ML-r²SCAN+rVV10 predicts that Cs2ThCl8 [C2/m, monoclinic] has a hole effective mass of 5 m_e.
ML-DFT-r2SCAN gives NaPb2ReO6 [Pa-3, cubic] a hole effective mass of 4 m_e.
ML-DFT-r2SCAN gives C9H13NO4 [Cc, monoclinic] a hole effective mass of 11 m_e.
ML-r²SCAN+rVV10 gives KNa2ScCl6 [R3] a hole effective mass of 15 m_e.
ML-r²SCAN+rVV10 gives Y2Si3O3N4 [P21, monoclinic] a hole effective mass of 2.1 m_e.
ML-DFT-r2SCAN gives ZnBeS2 [Pna21, orthorhombic] a hole effective mass of 1.0 m_e.
ML-r²SCAN+rVV10 gives barium thiocyanate (Ba(SCN)2) [C2/c, monoclinic] a hole effective mass of 4 m_e.
ML-r²SCAN+rVV10 gives Rb6MnSe4 [P63mc, hexagonal] a hole effective mass of 10 m_e.
ML-DFT-r2SCAN predicts that Rb2ZrSi3O9 [P63/m, hexagonal] has a hole effective mass of 4 m_e.
ML-r²SCAN+U gives BaLaCrTiO6 [F-43m] a hole effective mass of 4 m_e.
ML-DFT-r2SCAN gives Sr6Nd2Ti4O17 [P63/mmc, hexagonal] a hole effective mass of 2.4 m_e.
ML-r²SCAN+rVV10 predicts that TlNdP2S7 [Cm] has a hole effective mass of 2.0 m_e.